# Estimates from a network trained on simulations for real and hypothetical materials (not calculations)

The F(Te) defect in MgBeTe2 (space group I-42d) was studied in an ML model of the study of a defect (r2SCAN, against HSE06's band edges, with one trapped carrier's self-interaction removed) (remark: further charges may be stable), where its defect's formation energy in mid-gap, under the growth that favours it equals 2.05 eV.
Within ML-DFT (r2SCAN), Ca5TaGe2 (space group I4/mcm) is found to have a plasma frequency of 1.65 eV.
Within ML-r2SCAN+rVV10 with HSE06 band edges, Pb(111) on YAlO3(100) (orthorhombic perovskite structure) is found to have an electron barrier of 3.14 eV.
CaV21In5Ir3 (space group Cmmm) was studied in ML-DFT (r2SCAN), where its shear modulus equals 62 GPa.
hexagonal CaTa4O11 (11-20) on a cubic TaN (100) substrate was studied in ML-r2SCAN+rVV10 (remark: this method failed a lab check), where its work of separation equals 1.79 J/m².
a CdSeTe (81.25% Te)/ZnMgTe (43.75% Zn) heterostructure (substrate: ZnTe(001)) was studied in ML-HSE06+SOC (remark: this method failed a lab check), where its hole barrier from the first layer into the second equals 0.39 eV.
Within ML-r2SCAN+U, LuFe2CrO6 (space group P1) is found to have a formation energy of -2.41 eV per atom.
Within ML-DFT (r2SCAN), Zr5Si2Ni5P6 (space group P2/m) is found to have a formation energy of -1.07 eV per atom.
the Au (111)/1L MoSSe (S side down) junction was studied in ML-r2SCAN+rVV10 with HSE06 band edges (remark: this method failed a lab check), where its electron barrier equals 0.44 eV.
NaCaP (space group Cmcm) was studied in ML-r2SCAN+rVV10, where its electron effective mass equals 0.38 electron masses.
Within ML-HSE06 on a learned potential's paths, mercury vacancy (Va(Hg)) diffusion in HgSiSe3 (space group C2221) (ion charge: 2, path: the easiest) is found to have a migration barrier of 0.76 eV.
Within ML-DFT (r2SCAN), CSi31O64 (space group C2) is found to have a formation energy of -2.94 eV per atom.
Ho2Si2O7 (space group P21/c) was studied in ML-DFT (r2SCAN), where its electron effective mass equals 0.50 electron masses.
YGe on AlP(110) was studied in ML-r2SCAN with HSE06 band edges (remark: this method failed a lab check), where its electron barrier equals 0.55 eV.
Li2AuF6 (space group P21/c) was studied in ML-DFT (r2SCAN), where its electron effective mass equals 18.2 electron masses.
Pd3Hg2Se (space group Cmcm) was studied in ML-DFT (r2SCAN), where its shear modulus equals 20.9 GPa.